# A fitted model's guesses for possibly hypothetical materials (not first-principles results)

According to ML-r2SCAN meta-GGA, Lu4V4Cr4SiAu3 [Cmce] has a spin polarization P at the Fermi energy of -4 %.